At the ML-r2SCAN level, B2 Co2 S5 (P2₁2₁2₁) (evaluated at temperature T = 300 K) shows a phonon thermal diffusivity Dph of 4 mm²/s.
According to ML-r2SCAN+rVV10, Ag1 As5 Rb2 Si3 (P-1) (evaluated at temperature T = 300 K) has a phonon thermal diffusivity Dph of 0.5 mm²/s.